Values estimated by a neural network for possibly hypothetical materials (not simulated directly).

At the ML-r2SCAN meta-GGA level, Ba4La6NbGa4As13 (P21/m) shows a G of 32 GPa.
At the ML-r2SCAN meta-GGA level, the Y-Ni-In-Sn compound Y2NiInSn5 (Amm2, #38) shows a G of 37 GPa.
According to ML-r2SCAN+rVV10, KRb3LiMn4Cu3S8 (P-1) has a G of 16 GPa.
According to ML-r2SCAN meta-GGA, Ti2Zn4Fe3Ir3 (Ama2) has a G of 64 GPa.
At the ML-r2SCAN meta-GGA level, Pd2Th5O12 (Cmmm) shows a G of 70 GPa.
According to ML-r2SCAN meta-GGA, Mn13Ge2 (manganese germanide) (P-3m1, #164) has a G of 45 GPa.
At the ML-r2SCAN+rVV10 level, ordered Hf0.8Ti1.2Ga2N (P1, #1) shows a G of 90 GPa.
At the ML-r2SCAN meta-GGA level, Ra2YCu3O7 (radium yttrium copper oxide) (Pmmm, #47) shows a G of 62 GPa.